compound & space group & functional & fraction of incident sunlight absorbed by an opaque specimen [%] \\
\hline
Ag$_{8}$GeGa$_{2}$ & C2/m & ML-DFT-r2SCAN & 22.6 \\